Surrogate-model predictions

We ran ML-r2SCAN meta-GGA on the (1 0 0) surface of ThPdAuSi2 (I-4m2) and found that its surface energy is 1.39 J m-2.